Estimated by a model fitted to DFT

With estimated r2SCAN+rVV10, we obtain for hexagonal AuSn (10-10) on a hexagonal Tl (0001) substrate an ideal work of separation (W_sep) of 1.04 J m⁻². Calculations on rhombohedral YI3 (0001) on a monoclinic In2Ge2O7 (010) substrate with estimated r2SCAN+rVV10 yield an ideal work of separation (W_sep) of 0.33 J m⁻². With estimated r2SCAN+rVV10, we obtain for hexagonal Co (0001) on a rhombohedral CaCN2 (01-12) substrate (remark: this method failed a lab check: work of separation) an ideal work of separation (W_sep) of 0.73 J m⁻². Calculations on F-43m ZnS(110) on Pnma Ca3AsN(100) with estimated r2SCAN+rVV10 yield an ideal work of separation (W_sep) of 1.37 J m⁻². Calculations on trigonal Ta2N (10-10) on a hexagonal Mn5Ge3 (10-10) substrate with estimated r2SCAN+rVV10 yield an ideal work of separation (W_sep) of 3.06 J m⁻². With estimated r2SCAN+rVV10, we obtain for hexagonal Zn (0001) on a cubic HfN (100) substrate an ideal work of separation (W_sep) of 1.77 J m⁻². With estimated r2SCAN+rVV10, we obtain for hexagonal TaSi2 (0001) on a monoclinic CuAl (001) substrate an ideal work of separation (W_sep) of 3.25 J m⁻². With estimated r2SCAN+rVV10, we obtain for P-3m1 TiSe2(0001) on P213 PdGa(111) an ideal work of separation (W_sep) of 1.16 J m⁻². With estimated r2SCAN+rVV10, we obtain for orthorhombic SrSn (111) on an orthorhombic HfSi (110) substrate an ideal work of separation (W_sep) of 1.56 J m⁻². With estimated r2SCAN+rVV10, we obtain for Pmmn Cu3Sn(001) on I-42d MgGeAs2(001) (remark: this method failed a lab check: work of separation) an ideal work of separation (W_sep) of 1.51 J m⁻². With estimated r2SCAN+rVV10, we obtain for cubic RuAl (110) on a rhombohedral AlF3 (01-12) substrate (remark: this method failed a lab check: work of separation) an ideal work of separation (W_sep) of 0.44 J m⁻². With estimated r2SCAN+rVV10, we obtain for hexagonal NbN (10-10) on a trigonal Ba5Nb4O15 (0001) substrate (remark: this method failed a lab check: work of separation) an ideal work of separation (W_sep) of 0.62 J m⁻².